Surrogate-model predictions

At the ML-r2SCAN with HSE06 band edges level, the β-Ga2O3(100)–Mo3Ga interface (remark: this method failed a lab check) shows an electron injection barrier of 0.44 eV.

According to ML-DFT-r2SCAN, LiIrNbO6 (P42nm) has a modulus of rigidity (G) of 68 GPa.

According to ML-r2SCAN+rVV10, the (100) surface of Tl4S3 (P21/c) (from the bulk band edges) has an E_vac − E_VBM of 4.48 eV.

At the ML-PBEsol + spin-orbit coupling level, Au3Pb2S2 (R-3m, No. 166) shows a room-temperature resistivity of 61 μΩ·cm.

According to ML-r2SCAN+rVV10 with HSE06 band edges, a rock-salt TbTe(100) contact to rhombohedral NaInS2(10-14) (remark: this method failed a lab check; 4f levels left out) has an electron injection barrier of 0.05 eV.

At the ML-r2SCAN with HSE06 band edges level, the N_O defect in La2Pd2O5 (P4_2/m, No. 84) (remark: further charges may be stable) shows a (+/0) CTL above the VBM of 0.56 eV.

At the ML-DFT-r2SCAN level, the (111) surface plane of Sn5Ag9 (P4/mmm, No. 123) shows a surface energy γ of 0.60 J/m2.

According to ML-r2SCAN with HSE06 band edges, the Si(001)–Nb3Ga2 interface, with interfacial Zn (remark: this method failed a lab check) has an electron injection barrier of 0.38 eV.

At the ML-r2SCAN+rVV10 with HSE06 band edges level, a cubic SrTe(100)/tetragonal Cu2ZnSiTe4(110) junction shows a VBM of SrTe relative to Cu2ZnSiTe4 of -0.31 eV.

At the ML-DFT-r2SCAN level, 47.1P2O5–52.9TiO2 glass (mol%) (remark: a learned potential made the glass) shows a zero-frequency dielectric constant of 10.2.

At the ML-DFT-r2SCAN level, CaNbF7 (P2_1/m, No. 11) shows a CBM effective mass of 16.0 mₑ.

At the ML-DFT-HSE06 level, AlGeAsO6 (P3_112, No. 151) shows an electronic dielectric constant of 3.56.

At the ML-DFT-r2SCAN level, Ti15Os2N10O3 (P4/mmm, No. 123) (remark: without LO-TO splitting) shows a top zone-centre optical mode of 635 cm⁻¹.

According to ML-r2SCAN+rVV10, quasi-harmonic to first order, CuHg2Se3 (Imm2, No. 44) has an average linear CTE at 300 K (r2SCAN) of 6.6 ppm/°C.

At the ML-r2SCAN with HSE06 band edges level, the P_Ge defect in SiGe2Sb4Se9S3 (P-1, No. 2) (remark: further charges may be stable) shows a (+/0) CTL above the VBM of 1.42 eV.

At the ML-DFT-r2SCAN level, Na4Ga3Ge3O12F (P-43n, No. 218) shows a formation energy of -2.09 eV/atom.

According to ML-r2SCAN+rVV10 with HSE06 band edges, monolayer SnO on Td-MoTe2 (remark: this method failed a lab check) has an electron injection barrier of 2.51 eV.

At the ML-r2SCAN+rVV10 level, C13H16O3 (P21) shows a formation energy of -0.22 eV/atom.

According to ML-r2SCAN+rVV10, CuNi3Te3Se (C2/c, No. 15) has an orientation-averaged linear expansion coefficient α(300 K) of 11.6 ppm/°C.

According to ML-r2SCAN+rVV10, C2/c SnNb2O6(100) on F-43m AlP(110), fit 2 (remark: this method failed a lab check) has a work of separation W_sep of 0.50 J/m2.

At the ML-DFT-HSE06 level, ordered Mg0.75Cd0.25S (Pmn2_1, No. 31) shows an electronic dielectric constant of 4.05.

At the ML-r2SCAN with HSE06 band edges level, the Br_Te defect in Ba2Cd2O2TeS (P-1, No. 2) (defect formation energy minimized over growth conditions) (remark: further charges may be stable) shows a defect formation energy E^f for a mid-gap Fermi level of 0.18 eV.

At the ML-r2SCAN+rVV10 level, tetragonal Pt3Ge(112) deposited on cubic La2Hf2O7(110) (remark: this method failed a lab check) shows a work of separation W_sep of 1.10 J/m2.

According to ML-r2SCAN with HSE06 band edges, the Al_Ge defect in SrGeO3 (C2/c, No. 15) (remark: further charges may be stable) has a (0/−) CTL above the VBM of 1.51 eV.

At the ML-r2SCAN+U level, KCuH3 (I4/mcm) shows a valence-band hole effective mass of 0.63 mₑ.

At the ML-DFT-r2SCAN level, the V_O^× defect in Gd4O5 (P2, No. 3) (O-rich conditions) shows a ΔEf of 6.72 eV.

According to ML-r2SCAN+rVV10 with HSE06 band edges, Sb on Sn's site in MgCdSn2As4 (I-4) (remark: further charges may be stable) has a (+/0) CTL above the VBM of 0.81 eV.

At the ML-DFT-r2SCAN level, the ZnO(000-1)–ZrPd3 interface shows an interfacial energy of -0.18 J/m2.

At the ML-r2SCAN+U level, BaW(TeO3)2 (C2/c, No. 15) (remark: without LO-TO splitting) shows a top zone-centre optical mode of 830 cm⁻¹.

According to ML-DFT-HSE06, ordered Ga0.5Al0.5Te (C2/c, No. 15) has an electronic dielectric constant of 8.2.

At the ML-DFT-r2SCAN level, the V_Ga^× defect in BaSr2Ga (C2/c, No. 15) (Ga-rich conditions) shows a ΔEf of 1.16 eV.

According to ML-r2SCAN+rVV10, 2L-La2GeI2 (remark: this method failed a lab check) has an ideal work of separation of 0.197 J/m2.